Machine-learning estimates, not calculations

Formula  Functional  Remark  Work of separation W_sep [J m⁻²]
Fm-3m VN(100) on Immm Na2PtO2(001)  ML-predicted r2SCAN+rVV10  this method failed a lab check: work of separation  0.66
orthorhombic NiGe(101) on top of fcc Au(110)  ML-predicted r2SCAN+rVV10  -  2.36